Rough figures, taken from calculations and perturbed at random.

The ideal work of separation (unrelaxed) for monolayer HfS2 on PtTe, according to approximate r²SCAN+rVV10, is about 0.2 J/m2.
When crystalline Au on amorphous Al2O3 with 4.5 O/nm² between them (remark: a learned potential made the glass) is treated with approximate r2SCAN, the work of separation W$_{sep}$ without relaxation is 1.8 J/m2.
For a system consisting of monolayer MoSe$_{2}$ on a NiAl(110) electrode, the approximate r²SCAN+rVV10 ideal work of separation (unrelaxed) is about 0.6 J/m2.
With approximate r²SCAN+rVV10, the ideal work of separation (unrelaxed) for monolayer BiOI on a Ga(010) electrode is about 0.08 J/m2.
Within approximate r2SCAN, the work of separation W$_{sep}$ without relaxation for the AgCo/Al$_{2}$O$_{3}$ interface (remark: a learned potential made the glass) comes to about 0.7 J/m2.
For monolayer SnSe$_{2}$ on a CoSi$_{2}$(110) electrode (remark: the sheet didn't stay whole), the approximate r²SCAN+rVV10 ideal work of separation (unrelaxed) is 3.03 J/m2.
Within the approximate r2SCAN approximation, the work of separation W$_{sep}$ without relaxation for AlSi on amorphous HfSiO4 (remark: a learned potential made the glass) takes the value 1.85 J/m2.
Estimated work of separation W$_{sep}$ without relaxation for the LuRu/ZrO$_{2}$ interface (remark: a learned potential made the glass) (approximate r2SCAN): 4.25 J/m2.
Here the work of separation W$_{sep}$ without relaxation for the YZr/SiO$_{2}$ interface (remark: a learned potential made the glass) is given by approximate r2SCAN as 2.17 J/m2.
Note on the largely disordered Al$_{3}$Ru/Al$_{2}$O$_{3}$ interface, with 4.5 interfacial O atoms per nm² (remark: a learned potential made the glass): work of separation W$_{sep}$ without relaxation with approximate r2SCAN is 3.34 J/m2.
